{"compound": "YMnPd₁₀", "space_group": "Pmmm, orthorhombic", "method": "ML-r²SCAN", "spectral width of the hyperbolic regime [eV]": 0.000}
{"compound": "Dy₄Ho₂Si₁₅Pd₆Rh₃", "space_group": "C2/c, monoclinic", "method": "ML-r²SCAN", "maximum ρλ over the transport axes [×10⁻¹⁶ Ω m²]": 59}
{"compound": "CaTeS", "space_group": "P-3c1", "method": "ML-r2SCAN shifted to the HSE06 gap", "optical birefringence at 589 nm": 1.18}
{"compound": "Y₂ZrScPt₂", "space_group": "F4̄3m, cubic", "system": "at a temperature of 300 K", "method": "ML-r²SCAN", "frequency ω at which the normalized cumulative κ_L reaches 50% [cm⁻¹]": 39.3}